Estimates, from a fitted model

Columns: ML-estimated formation energy [eV atom⁻¹]; ML-estimated average atomic volume [Å³]
Te$_5$Tl$_2$ (space group Pnma, no. 62) is -0.13 34
AlH$_4$Rb is -0.29 17.6
Br$_6$Cl$_3$Fe$_4$ is -0.93 25
Gd$_4$Yb is -0.05 36
Ni2C (space group Pnma) is 0.08 9.2
Br$_6$PtRb$_2$ is -1.19 32
Si5Co2 is -0.31 13.2
Ag$_2$Cs$_6$I$_{20}$Sn$_3$ is -0.96 43
CsV(HO2)2 is -1.90 15.3
I$_2$O$_3$ is -0.36 18.2
Nb$_{0.75}$K$_{0.25}$C$_{0.969}$ is -0.41 13.4
Br$_3$RbSn is -1.33 36
Sr(GaH4)2 is -0.17 13.5
AgClNa$_2$O is -1.42 18.1
Cr$_2$N$_5$P$_3$ is -0.43 10.6
Cr$_4$Mg$_8$Tb (space group I4/mmm, no. 139) is 0.03 19.9
Cl$_3$La$_5$Ru$_2$S$_9$ is -1.95 23
Ba2O(SeO4) is -2.30 16.7
AgAl$_2$ is -0.06 16.9
Br$_2$Sc is -1.83 27
Pr3Y3V4Co2O21 is -3.02 13.2
Co$_2$Eu$_3$Sn$_{15}$ is -0.39 25
Cl$_4$Hg$_3$O$_7$Rh$_2$Tl$_2$ is -0.82 18.1
GeTi$_2$ (space group I4/mcm, no. 140) is -0.66 16.2